Machine-learning estimates for known or invented materials (not first-principles results)

1. NdPt2(111)/cubic C(100): ML-r²SCAN+rVV10 (remark: this method failed a lab check) work of separation 3.97 J/m²
2. Fd-3m Lu2Ti2O7(100) on P-3m1 CaCd2Sb2(0001): ML-r²SCAN+rVV10 (remark: this method failed a lab check) work of separation 0.74 J/m²
3. Ba4Sb2O(101)/CdTe(110): ML-r²SCAN+rVV10 (remark: this method failed a lab check) work of separation 0.76 J/m²
4. Th(111)/cubic La(100): ML-r²SCAN+rVV10 (remark: this method failed a lab check) work of separation 1.74 J/m²
5. Pnma GeS(100) on P63/mmc SrAgP(10-10): ML-r²SCAN+rVV10 (remark: this method failed a lab check) work of separation 0.53 J/m²
6. Ca3Ti2O7(110)/Ca2ZnN2(001): ML-r²SCAN+rVV10 (remark: this method failed a lab check) work of separation 1.13 J/m²
7. Mo3B2(100)/perovskite CaSnO3(010): ML-r²SCAN+rVV10 (remark: this method failed a lab check) work of separation 3.11 J/m²
8. Sr3As4(010)/Bi2Te3(0001): ML-r²SCAN+rVV10 (remark: this method failed a lab check) work of separation 0.45 J/m²
9. cubic GeTe(110)/InN(11-20): ML-r²SCAN+rVV10 (remark: this method failed a lab check) work of separation 1.36 J/m²
10. InGaAs2(001) [zincblende (100)]/Hf2Te(001): ML-r²SCAN+rVV10 (remark: this method failed a lab check) work of separation 1.04 J/m²
11. K2Se3(010)/AgTcO4(001): ML-r²SCAN+rVV10 (remark: this method failed a lab check) work of separation 0.66 J/m²
12. TbN(100)/BaSnO3(100): ML-r²SCAN+rVV10 (remark: this method failed a lab check) work of separation 1.72 J/m²
13. Fm-3m Ar(111) on Pbcm PbO(100): ML-r²SCAN+rVV10 (remark: this method failed a lab check) work of separation 0.13 J/m²
14. cubic HfO2(111)/Sr2TiO4(001): ML-r²SCAN+rVV10 (remark: this method failed a lab check) work of separation 1.01 J/m²
15. C2/c VS4(11-1) on P-4m2 InGaSb2(100) [zincblende (110)]: ML-r²SCAN+rVV10 (remark: this method failed a lab check) work of separation 0.27 J/m²
16. Cu3NbSe4(100)/cubic ZnS(100): ML-r²SCAN+rVV10 (remark: this method failed a lab check) work of separation 0.87 J/m²
17. FeCo(110)/Ba2TiSi2O8(100): ML-r²SCAN+rVV10 (remark: this method failed a lab check) work of separation 1.00 J/m²
18. BiI3(0001)/SnO2(100): ML-r²SCAN+rVV10 (remark: this method failed a lab check) work of separation 0.22 J/m²
19. Ti(10-10)/ZnSiO3(100): ML-r²SCAN+rVV10 (remark: this method failed a lab check) work of separation 3.18 J/m²
20. Sr3BiN(110)/GaSb(110): ML-r²SCAN+rVV10 (remark: this method failed a lab check) work of separation 0.66 J/m²
21. HoRh(111)/Ba3P4(010): ML-r²SCAN+rVV10 (remark: this method failed a lab check) work of separation 2.04 J/m²
22. YAlO3(001)/hexagonal CdSe(10-10): ML-r²SCAN+rVV10 (remark: this method failed a lab check) work of separation 0.67 J/m²
23. cubic GeTe(100)/AlInN2(010) [wurtzite (10-10)]: ML-r²SCAN+rVV10 (remark: this method failed a lab check) work of separation 1.52 J/m²
24. cubic CdSe(110)/Ge(111): ML-r²SCAN+rVV10 (remark: this method failed a lab check) work of separation 1.17 J/m²
25. NiSb(10-11)/AlP(110): ML-r²SCAN+rVV10 (remark: this method failed a lab check) work of separation 1.68 J/m²
26. IrO2(110)/ZnTe(110): ML-r²SCAN+rVV10 (remark: this method failed a lab check) work of separation 1.25 J/m²
27. Hf5Ge3(10-10)/NdNbO4(010): ML-r²SCAN+rVV10 (remark: this method failed a lab check) work of separation 2.06 J/m²
28. CuAl(001)/SrV2O6(101): ML-r²SCAN+rVV10 (remark: this method failed a lab check) work of separation 1.34 J/m²
29. Cr3C2(100)/AgCu2PS4(110): ML-r²SCAN+rVV10 (remark: this method failed a lab check) work of separation 2.40 J/m²
30. Ru5Si3(010)/Cs2PbCl6(111): ML-r²SCAN+rVV10 (remark: this method failed a lab check) work of separation 1.50 J/m²
31. W2C(010)/MnIr(112): ML-r²SCAN+rVV10 (remark: this method failed a lab check) work of separation 5.03 J/m²
32. Mg3P2O8(011)/NaBr(100): ML-r²SCAN+rVV10 (remark: this method failed a lab check) work of separation 0.34 J/m²